| compound | symmetry | functional | result |
|---|---|---|---|
| BiHf5 | Cmmm, no. 65 | ML-r2SCAN meta-GGA | solar-weighted absorptance of an optically thick sample 42.9 % |
| Co3Fe5 | I4/mmm, no. 139 | ML-r2SCAN meta-GGA | bulk resistivity × electron mean free path 13.0 ×10⁻¹⁶ Ω m² |